These notes report only estimates from a machine-learned model of what the named methods would give, not calculations or measurements. Some random noise has been added.

Density functional theory with ML-predicted hybrid DFT (HSE06) puts the binding energy (positive if they attract) (between neutral defects) for Te on As's site next to interstitial Hf in zinc-blende GaAs (F-43m) at 0.36 eV.
What does ML-predicted hybrid DFT (HSE06) give for the pairing energy for neutral defects (positive if bound) of the complex formed by chlorine incorporated on the oxygen sublattice and chromium incorporated on the zirconium sublattice in monoclinic zirconium(IV) oxide (P21/c, #14)? about 4.9 eV.
With ML-predicted hybrid DFT (HSE06), the association energy (positive if bound) for neutral defects for Br on O's site next to S on O's site in rhombohedral LaAlO3 (R-3c) is -0.15 eV.
The short answer is that the ML-predicted hybrid DFT (HSE06) association energy (neutral pair from neutral constituents, isolated defects minus complex) for the Mo interstitial next to the vanadium interstitial in tetragonal TiSrO₃ (I4/mcm, tetragonal) is 2.3 eV.
Result for the (La_W + Ag_i) complex in 2H-tungsten diselenide (P63/mmc), ML-predicted hybrid DFT (HSE06) level, binding energy (neutral defects, isolated defects minus complex): about 2.3 eV.
For the binding energy (positive if they attract) (between neutral defects) for the (C_O + Nᵢ) complex in cubic Y₂O₃ (Ia-3), the ML-predicted hybrid DFT (HSE06) value is 5.21 eV.
If you need the pairing energy for neutral pair from neutral constituents (positive = bound) for the Br_F–Ba_Ca pair in fluorite CaF2, ML-predicted hybrid DFT (HSE06) gives about 0.80 eV.
